# Properties predicted by machine learning for materials that may not exist

- tetragonal La₄Cu₂C (I4/mmm): ML-r2SCAN meta-GGA bulk resistivity × electron mean free path 21.4 ×10⁻¹⁶ Ω m²
- orthorhombic CaAgAuGa₂ (Cmcm): ML-r2SCAN meta-GGA unscreened intraband plasma energy 5.50 eV
- tetragonal WRh₄Ag₈ (I4/mmm): ML-r2SCAN meta-GGA universal anisotropy index (5G_V/GR + KV/KR − 6) 0.83
- orthorhombic Zn₆SnSb (Pmm2): ML-r2SCAN meta-GGA Im ε_inter at ħω = 5 eV 2.77
- orthorhombic Pd₄In₃Si (Pmm2): ML-r2SCAN meta-GGA unscreened intraband plasma energy 5.22 eV
- trigonal Ti₄CNGa₂ (P-3m1): ML-r2SCAN meta-GGA absorption cross section per unit volume of a small sphere in water from 400 to 700 nm 13.9 μm²/μm³
- orthorhombic Ni₄Li₃In (Cmmm): ML-r2SCAN meta-GGA position of the lowest plasmon resonance 11.9 eV
- cubic LiAl₅S₈ (F-43m): ML-r2SCAN meta-GGA max. phononic bandgap width 12 cm^-1